Neural-network predictions

[ML-HSE06 + SOC] In0.6875Al0.3125As0.9375Sb0.0625/InAs0.25P0.625Sb0.125 (substrate: InAs(001)) (remark: this method failed a lab check): hole barrier from the first layer into the second = 0.02 eV
[ML-HSE06 + SOC] GaAs0.125P0.875/In0.1875Al0.125Ga0.6875As0.0625P0.9375 (substrate: AlAs0.4375P0.5625(001)) (remark: this method failed a lab check): hole barrier from the first layer into the second = 0.16 eV